Machine-learning estimates, not calculations

{"formula": "film of Pt₃Sn(111) on Nb-terminated Nb₂AlC(0001) (211 MAX type)", "xc": "ML-r²SCAN+rVV10", "remark": "this method has passed no lab check, and failed one on pairs that react", "work of separation W_sep [J/m²]": 4.9}